Values estimated by a neural network for known or invented materials (not calculations):

[ML-r2SCAN+rVV10] AuCr3Se3 in P2_1/m: predicted E_gap with SO coupling = 0.00 eV